# Output of a DFT surrogate

AgAl3As2Te2 (space group Fmm2) | ML-r²SCAN+rVV10 | formation energy: -0.43 eV per atom
scandium fluoride (space group Pnma), neutral F-site vacancy, F-rich growth conditions | ML-r²SCAN | formation energy: 6.65 eV
ferric oxide (space group I212121), (012) slab | ML-BEEF-vdW, on RPBE's structures | adsorption energy of H by BEEF-vdW: -1.19 eV
YMg2SnF9 (space group P3) | ML-r²SCAN+rVV10 (remark: without LO-TO splitting) | highest zone-center phonon frequency: 535 cm⁻¹